Estimated by a model fitted to DFT

Q: What does ML-predicted HSE06 give for C on the O sublattice in the first coordination shell of one S atom in place of a host O atom in θ-Al2O3 (remark: shallow levels aren't counted)?
A: The transition level for +5/+4 relative to the VBM is 0.06 eV.